Estimated by a model fitted to DFT

surrogate HSE06 gives As on Hf's site next to Ta on Hf's site in Hf0.5Zr0.5O2 in hafnia's polar orthorhombic form, with Hf and Zr in alternate (001) planes (remark: shallow levels aren't counted) a distance of the -2/-3 level below the conduction band of 0.65 eV. ML-HSE06 gives a complex of In occupying one Al site and Re occupying one Al site at nearest-neighbour separation in α-Al2O3 (remark: shallow levels aren't counted) a +3/+2 transition level relative to the CBM (downward) of 6.91 eV. surrogate HSE06 gives a single Cu interstitial directly beside one N atom in an interstitial position in α-quartz SiO2 [P3221] (remark: shallow levels aren't counted) a distance of the +1/0 level below the conduction band of 4.75 eV. estimated HSE06 gives fluorine in place of one oxygen atom paired with substitutional nitrogen on the oxygen sublattice in wurtzite BeO (remark: shallow levels aren't counted) a transition level below conduction band (+1/0) of 7.61 eV. estimated HSE06 predicts that Ga on Zn's site next to Ta on Zn's site in InGaZnO4 [P2/m] (an ordered alloy) (remark: shallow levels aren't counted) has a charge transition level (+3/+2) below the conduction band minimum of 0.6 eV. ML-estimated HSE06 gives a single Si atom replacing Hf next to Br occupying one O site in monoclinic HfO2 [P21/c] (remark: shallow levels aren't counted) a -1/-2 level below the conduction band minimum of 0.06 eV. ML-estimated HSE06 predicts that Hf substituting for Al immediately neighbouring Mo at a site normally held by Al in 2H-AlN (remark: shallow levels aren't counted) has a transition level below conduction band (-1/-2) of 0.22 eV. ML-estimated HSE06 predicts that Ca on Ga's site next to Sc on Ga's site in hexagonal GaN (remark: shallow levels aren't counted) has a E_C − ε(+1/0) of 3.13 eV. ML-predicted HSE06 predicts that the Re_W-Li_i pair in 2H-WSe2 [P63/mmc] (remark: shallow levels aren't counted) has a distance of the +1/0 level below the conduction band of 0.54 eV. ML-predicted HSE06 predicts that the B_Ga-Na_Ga complex in monoclinic Ga2O3 (remark: shallow levels aren't counted) has a transition level below conduction band (+2/+1) of 3.8 eV. surrogate HSE06 gives Ge substituting for Ga and a single Cl interstitial on neighbouring sites in zinc-blende GaP (remark: shallow levels aren't counted) an energy of the +1/0 transition below the conduction band bottom of 1.54 eV. ML-HSE06 predicts that the Ag-on-Si substitution next to an interstitial O atom in 4H-SiC (remark: shallow levels aren't counted) has an energy of the +1/0 transition below the conduction band bottom of 2.7 eV. ML-HSE06 predicts that a nearest-neighbor pair of lutetium on the titanium site and lanthanum in place of one titanium atom in anatase TiO2 (remark: shallow levels aren't counted) has a transition level below conduction band (0/-2) of 2.46 eV. estimated HSE06 predicts that a vacancy of Mg next to a vacancy of O in rock-salt MgO (remark: shallow levels aren't counted) has a transition level below conduction band (-1/-2) of 1.49 eV. ML-estimated HSE06 predicts that the S_O-Se_O complex in monoclinic ZrO2 (remark: shallow levels aren't counted) has a +8/+6 level below the conduction band minimum of 4.6 eV. ML-estimated HSE06 gives O on N's site next to Sr on Si's site in β-Si3N4 (remark: shallow levels aren't counted) a transition level below conduction band (-1/-3) of 0.41 eV. surrogate HSE06 predicts that a complex of substitutional niobium on the boron sublattice and a V_B vacancy in h-BN (remark: shallow levels aren't counted) has a CBM-referenced depth of ε(+1/0) of 3.47 eV. ML-predicted HSE06 gives Fe on Ga's site next to interstitial O in CuAu-I ordered InGaAs2 [P-4m2] (an ordered alloy) (remark: shallow levels aren't counted) a distance of the 0/-1 level below the conduction band of 0.24 eV. ML-HSE06 gives the Se_Ge-V_Si complex in zinc-blende SiGe [F-43m] (an ordered alloy) (remark: shallow levels aren't counted) a transition level below conduction band (+1/0) of 0.89 eV. ML-predicted HSE06 predicts that vanadium at an interstitial site complexed with sulfur incorporated on the antimony sublattice in zincblende GaSb (remark: shallow levels aren't counted) has a transition level below conduction band (+1/0) of 0.35 eV. estimated HSE06 gives an empty Ge lattice site in the first coordination shell of interstitial Cl in diamond-cubic Ge [Fd-3m] (remark: shallow levels aren't counted) a depth of the -1/-2 level below the CBM of 0.19 eV. ML-estimated HSE06 predicts that B in place of one C atom paired with a H_i interstitial in diamond (remark: shallow levels aren't counted) has a transition level below conduction band (-1/-2) of 0.25 eV. ML-estimated HSE06 gives a complex of the Mn interstitial and F substituting for O at nearest-neighbour separation in wurtzite ZnO (remark: shallow levels aren't counted) a distance of the +2/+1 level below the conduction band of 1.02 eV.